Estimates, from a fitted model

# ML-estimated elastic constant C33 [GPa]; ML-estimated highest phonon frequency [meV]; ML-estimated atomic volume [Å^3]; ML-estimated bulk modulus K [GPa]
Li0.594Na0.006ZnO2 = 142 92.0 10.6 90
Co0.11Mn0.89O = 228 54.9 11.1 140
Ta11Ge8 = 327 36.9 16.5 200
Bi7S3 (R-3m) = 46.2 25.1 30 45
YFe2B2N = 316 112 10.7 190
H3NaCr2O8 = 50 248 12.0 29
Al0.78Sc0.22N = 281 98.5 11.0 180